# ML estimates for real and hypothetical materials (not calculations)

ML-r2SCAN+rVV10 run on Td-WTe2 contact to 1L-HfS2 finished: work of adhesion W_adh for rigid separation = 0.25 J m⁻²